Estimates for ideal, clean interfaces

[estimated r²SCAN+rVV10] P-3m1 Ni2In3(10-10) on Pm-3m NdZn(111): ideal work of separation (W_sep) = 2.75 J/m2
[estimated r²SCAN+rVV10] Fd-3m SrPd2(111)/Pbcm PbO(100) junction (remark: this method failed a lab check: work of separation): ideal work of separation (W_sep) = 0.88 J/m2
[estimated r²SCAN+rVV10] Fm-3m Fe3Al(110)/Fm-3m Co2MnSi(110) junction: ideal work of separation (W_sep) = 5.19 J/m2
[estimated r²SCAN+rVV10] Pnma NiSi(001) on P2/c GdTaO4(001) (remark: this method failed a lab check: work of separation): ideal work of separation (W_sep) = 1.49 J/m2
[estimated r²SCAN+rVV10] I-42d CuAlS2(110)/F-43m HoNiSb(110) junction: ideal work of separation (W_sep) = 1.2 J/m2
[estimated r²SCAN+rVV10] Pnma ThSe2(001)/Cmc2_1 Rb2Se3(110) junction: ideal work of separation (W_sep) = 0.81 J/m2
[estimated r²SCAN+rVV10] Pm-3m TiRe(110)/R-3m Ti5Al2C3(0001) junction: ideal work of separation (W_sep) = 4.95 J/m2
[estimated r²SCAN+rVV10] P63/mmc Ti(0001) on Cmcm TlI(010) (remark: this method failed a lab check: work of separation): ideal work of separation (W_sep) = 1.39 J/m2
[estimated r²SCAN+rVV10] Fm-3m Pt(100)/Pm-3m YbIn(100) junction: ideal work of separation (W_sep) = 3.99 J/m2
[estimated r²SCAN+rVV10] Cmcm YGe3(021) on Fd-3m Ge(110) (remark: this method failed a lab check: work of separation): ideal work of separation (W_sep) = 1.73 J/m2
[estimated r²SCAN+rVV10] P6_3/mmc Hf2S(10-12)/Cmcm ScSi(111) junction: ideal work of separation (W_sep) = 2.69 J/m2
[estimated r²SCAN+rVV10] Pm-3m ZrIr3(100)/Fm-3m Na2S(111) junction (remark: this method failed a lab check: work of separation): ideal work of separation (W_sep) = 0.79 J/m2
[estimated r²SCAN+rVV10] R-3m RbLaSe2(11-20)/R-3 Y6WO12(10-11) junction: ideal work of separation (W_sep) = 1.16 J/m2
[estimated r²SCAN+rVV10] P6_3/mmc Tb(10-10)/Im-3m Li(110) junction: ideal work of separation (W_sep) = 1.37 J/m2
[estimated r²SCAN+rVV10] I4/mcm Ta5Si3(110)/F-43m ZnSe(110) junction (remark: this method failed a lab check: work of separation): ideal work of separation (W_sep) = 1.99 J/m2
[estimated r²SCAN+rVV10] Fm-3m Rb2PbCl6(110)/R-3c GaF3(10-14) junction: ideal work of separation (W_sep) = 0.49 J/m2
[estimated r²SCAN+rVV10] C2/m Nb6C5(021)/Pm-3m ScPt(110) junction: ideal work of separation (W_sep) = 3.1 J/m2
[estimated r²SCAN+rVV10] P4_32_12 ZnP2(001)/P-43m Cu3NbSe4(100) junction: ideal work of separation (W_sep) = 0.67 J/m2
[estimated r²SCAN+rVV10] P21/m Ta2Se3(10-1) on Pbam Ca2SnO4(101) (remark: this method failed a lab check: work of separation): ideal work of separation (W_sep) = 1.01 J/m2
[estimated r²SCAN+rVV10] P63/mmc Ta2AlC(0001) on Pm-3m NbIr3(110): ideal work of separation (W_sep) = 6.63 J/m2
[estimated r²SCAN+rVV10] Pm-3m SrMg(110)/F-43m CuI(110) junction (remark: this method failed a lab check: work of separation): ideal work of separation (W_sep) = 1.23 J/m2
[estimated r²SCAN+rVV10] Fd-3m LaNi2(111)/P6_3/mcm Sc5Si3(0001) junction: ideal work of separation (W_sep) = 2.42 J/m2
[estimated r²SCAN+rVV10] Pm-3n Nb3Au(110)/Pnma GdGaO3(100) junction (remark: this method failed a lab check: work of separation): ideal work of separation (W_sep) = 2.71 J/m2
[estimated r²SCAN+rVV10] Pnma IrGe(001)/Fm-3m TbAs(100) junction: ideal work of separation (W_sep) = 1.7 J/m2
[estimated r²SCAN+rVV10] Cmcm TiSi2(010)/Imm2 SrSi6N8(010) junction (remark: this method failed a lab check: work of separation): ideal work of separation (W_sep) = 2.46 J/m2
[estimated r²SCAN+rVV10] Pm-3m HoTl(100) on P42/mnm MgSb2O6(001) (remark: this method failed a lab check: work of separation): ideal work of separation (W_sep) = 5.32 J/m2
[estimated r²SCAN+rVV10] P6_3/mmc Ho(10-11)/P6_3/mmc Tm(10-10) junction: ideal work of separation (W_sep) = 2.22 J/m2
[estimated r²SCAN+rVV10] P4_12_12 SiO2(100)/I-43d Sc4C3(110) junction: ideal work of separation (W_sep) = 3.47 J/m2
[estimated r²SCAN+rVV10] Fm-3m Au(100)/Fm-3m Pt(110) junction: ideal work of separation (W_sep) = 3.09 J/m2
[estimated r²SCAN+rVV10] Pm-3m PdCu3(100)/P-3m1 Sb2Te(0001) junction: ideal work of separation (W_sep) = 1.65 J/m2
[estimated r²SCAN+rVV10] P6322 Ni3N(0001) on P-6m2 WN(0001): ideal work of separation (W_sep) = 5.84 J/m2
[estimated r²SCAN+rVV10] P6/mmm TaB2(10-12) on Pm-3m TiRe(110): ideal work of separation (W_sep) = 4.93 J/m2